Predictions of a model fitted to DFT for known or invented materials (not calculations):

ML-r2SCAN with HSE06's shift run on melt-quenched amorphous Nb-Sc-O (cation ratio Nb:Sc = 93:7) (remark: a learned potential made the glass; this method failed a lab check) finished: predicted optical band gap (Tauc) = 4.18 eV